Surrogate-model predictions

Formula & Space group & System & Method & Remark & Result \\
\hline
hafnia (HfO2) & P2_1/c & vacancy-assisted diffusion of substitutional selenium on oxygen sites, monoclinic, q = +2 & ML-predicted HSE06 & - & migration barrier 2.74 eV \\
α-quartz silicon dioxide & P3_221 & arsenic-fluorine pair (As_{O}–F_{i}) & ML-predicted HSE06 & shallow levels aren't counted & (4+/3+) defect level below the bottom of the conduction band 7.62 eV \\
w-aluminum nitride & - & hafnium-nickel pair (Hf_{Al}–Ni_{i}) & ML-estimated HSE06 & shallow levels aren't counted & (1+/0) defect level above the top of the valence band 4.54 eV \\
diamond cubic silicon & - & lithium-sodium pair (Li_{i}–Na_{i}) & estimated HSE06 & - & pairing energy (positive means attraction) for p-type limit, E_F = E_v -0.33 eV \\